Output of a DFT surrogate for real and hypothetical materials (not calculations).

ML-r²SCAN run on BiCu2O2(PO4) in Pnma (remark: without LO-TO splitting) finished: highest phonon wavenumber at q = 0 (without LO–TO splitting) = 1091 cm⁻¹
ML-r²SCAN run on Gd₄Mg₂Ti₃O₁₄ in R3̄ (remark: without LO-TO splitting) finished: highest phonon wavenumber at q = 0 (without LO–TO splitting) = 760 cm⁻¹
ML-r²SCAN run on Fr2Cd2O3 in C2/m (remark: without LO-TO splitting) finished: highest phonon wavenumber at q = 0 (without LO–TO splitting) = 522 cm⁻¹
ML-r²SCAN+rVV10 run on MgGa₂S₄ (magnesium thiogallate) in P3̄m1 (remark: without LO-TO splitting) finished: highest phonon wavenumber at q = 0 (without LO–TO splitting) = 473 cm⁻¹
ML-r²SCAN run on CuZn₂BiS₄ in I4̄2m (remark: without LO-TO splitting) finished: highest phonon wavenumber at q = 0 (without LO–TO splitting) = 312 cm⁻¹
ML-r²SCAN run on LuMnSiO₅ in C2/c (remark: without LO-TO splitting) finished: highest phonon wavenumber at q = 0 (without LO–TO splitting) = 975 cm⁻¹
ML-r²SCAN run on HfMgSc3N5 in P2 (remark: without LO-TO splitting) finished: highest phonon wavenumber at q = 0 (without LO–TO splitting) = 664 cm⁻¹
ML-r²SCAN+rVV10 run on Nb₃O₅F₄ in P1 (remark: without LO-TO splitting) finished: highest phonon wavenumber at q = 0 (without LO–TO splitting) = 909 cm⁻¹
ML-r²SCAN run on Er₄PdTe₃ in Cmmm (remark: without LO-TO splitting) finished: highest phonon wavenumber at q = 0 (without LO–TO splitting) = 171 cm⁻¹
ML-r²SCAN run on Mg₄B₆O₁₂S in I4̄3m (remark: without LO-TO splitting) finished: highest phonon wavenumber at q = 0 (without LO–TO splitting) = 1088 cm⁻¹
ML-r²SCAN run on RbGeIO₆ in P312 (remark: without LO-TO splitting) finished: highest phonon wavenumber at q = 0 (without LO–TO splitting) = 722 cm⁻¹
ML-r²SCAN run on CsSi₇Ge₈ in P3̄m1 (remark: without LO-TO splitting) finished: highest phonon wavenumber at q = 0 (without LO–TO splitting) = 433 cm⁻¹